Surrogate-model predictions

[ML-estimated r2SCAN+rVV10] AlN(0001)B covered by tetragonal HfO₂(101): work of separation = 3.24 J/m²